Properties predicted by machine learning for real and hypothetical materials

ML-r2SCAN meta-GGA predicts that Sr2Zn3Co8Si5B in C2 has a longitudinal wave speed c_L of 5.89 km/s.
ML-r2SCAN meta-GGA predicts that Co9S2Br4 in P-3c1 has an imaginary part of the dielectric constant due to interband transitions at 1.5 eV of 12.8.
ML-r2SCAN+U predicts that Sr2FeAlTe5 in Ima2 (at T = 300 K) has a lattice thermal conductivity of 0.59 W/(m·K).
ML-r2SCAN with HSE06's shift predicts that aluminum silicon tellurium oxynitride glass (Si/(Al+Si+Te) = 0.35, Te/(Al+Si+Te) = 0.27, N/(N+O) = 0.7) (remark: a learned potential made the glass; this method failed a lab check) has a refractive index n at λ = 633 nm of 2.173.
ML-r2SCAN meta-GGA gives YNb2C3 in P6_3/mmc an absorption cross section per unit volume of a small sphere in water from 400 to 700 nm of 13.3 μm²/μm³.
ML-r2SCAN meta-GGA gives the neutral Si vacancy (V_{Si}) in YW2Si2 in I4/mmm (Si-rich growth conditions) a formation energy before relaxation of 3.69 eV.
ML-r2SCAN+rVV10 gives LaMnAs in P4/nmm an E_coh with spin-orbit coupling of 4.61 eV atom⁻¹.
ML-r2SCAN meta-GGA gives Ni5ZnSi2 in Cmmm a mean interband ε″ (800–2500 nm) of 40.1.
ML-r2SCAN meta-GGA gives YAgPd in P-62m a volume per atom of 20.3 A^3/atom.
ML-r2SCAN+rVV10 gives Ca2OS in Amm2 a Debye temp. of 464 K.
ML-HSE06 hybrid DFT predicts that KSrGd2Y3O5Br6 in Cm has a largest site-resolved magnetic moment of 7.0 μ_B.
ML-r2SCAN meta-GGA gives Mn2Pt5Al in Pbam an E_coh with spin-orbit coupling of 5.25 eV atom⁻¹.
ML-r2SCAN meta-GGA predicts that Sc2Mg3Zn3 in R3m has an unscreened Drude plasma energy of 4.65 eV.
ML-r2SCAN shifted to the HSE06 gap predicts that Cs2NaRuF6 in P2_1/c has an estimated blueshift of the absorption onset from the bandgap of 2.088 eV.
ML-r2SCAN meta-GGA gives Sc2CuCr2 in C2/m a lowest plasma frequency ω_p of 1.44 eV.
ML-r2SCAN meta-GGA predicts that Ba6FeAu2 in P2_1/c has a figure of merit ρλ along the optimal transport axis of 46.4 ×10⁻¹⁶ Ω m².
ML-r2SCAN meta-GGA gives Zn4Mg(CN2)4F2 in P2_1/c a maximum phonon gap of 653 cm-1.
ML-r2SCAN meta-GGA gives Ag2ZnSiSe4 in P4/mmm (at T = 300 K) a c-axis lattice thermal conductivity of 0.48 W/(m·K).
ML-r2SCAN+rVV10 predicts that Ba5Al4Cd2Te5S8 in Cmce (at T = 300 K) has a median mean free path of heat carriers of 26.3 nm.
ML-r2SCAN meta-GGA gives Sr2Pd12Zn5 in R-3m an imaginary part of the dielectric constant due to interband transitions at 5 eV of 4.54.
ML-r2SCAN meta-GGA gives Y2Sr2S5 in C2/c a net spin moment of 0.000 μ_B/atom.
ML-r2SCAN meta-GGA predicts that Ag2AuBi2 in P-1 has a Poisson ratio (ν) of 0.388.
ML-r2SCAN+rVV10 predicts that NiIrN6 in R-3 has an ε_1 at 633 nm of -0.3.
ML-r2SCAN+rVV10 shifted to the HSE06 gap predicts that C14H20RhZn2 in P2_1 has an optical absorption edge at 1 μm⁻¹ (direct transitions only) of 1.99 eV.
ML-r2SCAN meta-GGA predicts that Na2SrSiO4 in P6_3cm has a largest shear piezoelectric strain coefficient of 15.8 pC/N.
ML-r2SCAN meta-GGA gives Hf4SnAs3 in P-3m1 a solar absorptivity of the opaque material of 45.5 %.
ML-r2SCAN meta-GGA gives TiRu9Rh2 in P4/mmm an imaginary dielectric function ε_2(633 nm) of 41.4.
ML-r2SCAN+rVV10 shifted to the HSE06 gap predicts that NaAg3Ti2S6 in P31m has an optical absorption edge at 10 μm⁻¹ (direct transitions only) of 1.88 eV.
ML-r2SCAN meta-GGA gives Mo2Ag9Cu in P4/mmm an E_coh with spin-orbit coupling of 3.26 eV atom⁻¹.
ML-r2SCAN meta-GGA predicts that Y2TaTiSn2Pd in P1 (remark: probably metallic, and in good metals electrons carry most of the heat) has a minimum lattice thermal conductivity of 0.648 W/(m·K).
ML-r2SCAN+rVV10 gives AuSn4Se2S in P2/m an imaginary part of the dielectric constant due to interband transitions at 1.5 eV of 31.2.
ML-r2SCAN meta-GGA predicts that GeCOF6 in P1 has an intensity of the strongest infrared line of 786 km/mol.